Calculated results with some random noise added

monoclinic ZrO2, complex of substitutional calcium on the zirconium sublattice and a tantalum atom occupying a zirconium site | approximate HSE06 (remark: the host may rearrange around Ca_Zr–Ta_Zr(+1); the host may rearrange around Ca_Zr(0)) | fixed-charge binding energy (q = +1): 0.15 eV
4H-SiC, single Si vacancy and O on the C sublattice on neighbouring sites | approximate HSE06 | ε(+1/0) − E_V: 1.11 eV
HfO2 (space group Pca21), 1NN complex of H at an interstitial site with a vacancy left by a missing O atom | approximate HSE06 (remark: the atom fills the vacancy) | (+1/-1) level measured from the valence band maximum: 5.16 eV
diamond cubic Si (space group Fd-3m), B_Si-In_Si pair | approximate HSE06 | binding energy for B_Si(-1) + In_Si(0) → B_Si–In_Si(-1): 0.39 eV
Al2O3, P_int with charge +5, corundum | approximate HSE06 (remark: r2SCAN's barrier changed by +0.91 eV from the smaller supercell to the larger, so it may not be converged in the cell's size) | diffusion barrier (in all three dimensions): 3.6 eV
α-quartz SiO2 (space group P3221), first-neighbour pair formed by the Zr_Si substitutional defect and the Ga-on-Si substitution | approximate HSE06 | binding energy (positive if they attract) (Fermi level at mid-gap): -0.3 eV
zinc-blende GaAs (space group F-43m), complex of As in place of one Ga atom and C replacing an As atom | approximate HSE06 | complex binding energy, As_Ga(0) + C_As(-1) → As_Ga–C_As(-1): -0.04 eV
w-AlN, 1NN complex of the Zr_Al substitutional defect with one S atom in place of a host N atom | approximate HSE06 | energy of the +1/0 transition above the valence band top: 3.78 eV